Estimated by a model fitted to DFT

Calculations on cesium hexafluorogermanate (110) on terbium nitride (100) with ML-r²SCAN+rVV10 yield an interface separation energy of 0.51 J/m2.